Machine-learning estimates (not first-principles results).

[ML-HSE06 hybrid DFT] Rb3Hg2Br2F5 (I4/mmm): estimated minimum direct band gap with spin-orbit coupling = 3.39 eV
[ML-r2SCAN meta-GGA] Li2CaBeAs2O8 (P31c): estimated minimum direct band gap with spin-orbit coupling = 4.79 eV
[ML-GW (G₀W₀@r2SCAN)] Ba3ZnON2 (P4/mmm): estimated minimum direct band gap with spin-orbit coupling = 1.39 eV
[ML-r2SCAN+rVV10] Na2LaAcTe4 (P2/m): estimated minimum direct band gap with spin-orbit coupling = 1.63 eV
[ML-HSE06 hybrid DFT] KAu(SO4)2 (P2_1/c): estimated minimum direct band gap with spin-orbit coupling = 3.57 eV
[ML-HSE06 hybrid DFT] In6TeO8 (Fm-3m): estimated minimum direct band gap with spin-orbit coupling = 1.04 eV
[ML-HSE06 hybrid DFT] barium hexafluorostannate (R-3): estimated minimum direct band gap with spin-orbit coupling = 7.85 eV
[ML-HSE06 hybrid DFT] K4ScTaW2O12 (P-3m1): estimated minimum direct band gap with spin-orbit coupling = 3.89 eV